Estimates from a network trained on simulations for materials that may not exist (not simulated directly)

ordered LiBr0.8Cl0.2 [No. 156]
functional: ML-r²SCAN shifted to the HSE06 gap with spin–orbit coupling
estimated absorption onset energy minus bandgap: 0.12 eV

Nb2VAuO [P4/mmm]
functional: ML-DFT (r2SCAN)
interband imaginary permittivity ε″ at 0.5 eV: 50

La2ZrN2Te2 [No. 139]
functional: ML-DFT (r2SCAN)
vib. free energy (50 K): 36 meV per atom

LiSrAs [No. 187], Ta on the Li site, in the growth that favours it most
functional: ML-r²SCAN+rVV10 with HSE06 band edges
remark: further charges may be stable
formation energy in the -1 charge state with the Fermi level at the valence band maximum: 4.3 eV

RbAuS [No. 63], vacant Au site
functional: ML-r²SCAN+rVV10 with HSE06 band edges
remark: further charges may be stable
(0/−) thermodynamic transition level below the conduction band edge: 2.1 eV

BaPd2BiSb [No. 11]
functional: ML-r²SCAN+rVV10
N(EF): 0.48 per eV per atom

MnBeMo2 [No. 1]
functional: ML-DFT (r2SCAN)
K/G: 1.7

CsHg5Br11 [C2/m]
functional: ML-r²SCAN+rVV10
elastic stiffness constant C44: 8 GPa

Rh5Ge2As [Pbam]
functional: ML-DFT (r2SCAN)
ε″(633 nm): 24

Y8AuSe7 [No. 225]
functional: ML-DFT (r2SCAN)
interband imaginary permittivity ε″ at 1.25 eV: 17

MoIr3 [Pmmn]
functional: ML-DFT (r2SCAN)
cohesive energy with SOC: 6.5 eV atom⁻¹

ScNiIr2 [No. 21]
functional: ML-DFT (r2SCAN)
largest magnetic moment from the spin density integrated over an atomic sphere: 0.5 μ_B

orthorhombic perovskite LaCrO3, at 300 K
functional: ML-r²SCAN+U
median vg (heat carriers): 3.2 km s⁻¹

GaSeBr [Cc], at 300 K
functional: ML-r²SCAN+rVV10
lattice thermal conductivity at a grain size of 100 nm: 1.3 W m-1 K-1

Ag29HgPt9Au17 [No. 139]
functional: ML-DFT (r2SCAN)
elastic stiffness constant C33: 169 GPa

SrPdAuAl2 [No. 129]
functional: ML-DFT (r2SCAN)
cohesive energy with SOC: 4.1 eV atom⁻¹

Na3RhH6 [No. 62]
functional: ML-DFT (r2SCAN)
elastic stiffness constant C13: 17 GPa

LaSrCuGe2Si [No. 69]
functional: ML-DFT (r2SCAN)
interband imaginary permittivity ε″ at 2 eV: 17

SmSr3Cr4O12 [No. 204]
functional: ML-r²SCAN+U
vib. free energy (298 K): 37 meV per atom

LuMgCuAs2 [No. 156]
functional: ML-r²SCAN+rVV10 shifted to the HSE06 gap
estimated absorption onset energy minus bandgap: 0.95 eV

SrSbS2F [P-1]
functional: ML-hybrid DFT (HSE06)
estimated direct band gap with SOC: 2.2 eV

Ca3Pd4Zn4 [No. 71]
functional: ML-DFT (r2SCAN)
DOS(EF) (with SOC): 0.38 per eV per atom

SrCaCuS3 [No. 63]
functional: ML-r²SCAN+rVV10
interband imaginary permittivity ε″ at 0.75 eV: 9

BaPt2Si3 [No. 12]
functional: ML-DFT (r2SCAN)
CIELAB lightness L*: 76